Surrogate-model predictions

{"formula": "I4/mmm Pa(101) on P63/mmc Ru(0001)", "xc": "surrogate r2SCAN+rVV10", "work of separation [J/m²]": 5.72}
{"formula": "CdBr2 (0001) [P63mc] [4H polytype] grown on AlInAs2 (100) [P-4m2] [zincblende (110)]", "xc": "surrogate r2SCAN+rVV10", "work of separation [J/m²]": 0.18}